# Learned estimates of DFT results for real and hypothetical materials (not simulated directly)

| crystal | symmetry | theory | resistivity times mean free path along worst axis [×10⁻¹⁶ Ω m²] |
|---|---|---|---|
| MgIrSn | I4mm | ML-DFT (r2SCAN) | 22 |
| La2CuIrO6 | P-1 | ML-DFT (r2SCAN) | 500 |
| Ca₇PdAg₄ | Cm | ML-DFT (r2SCAN) | 27 |
| La6AsP2Se3 | C2/m | ML-r2SCAN+rVV10 | 27 |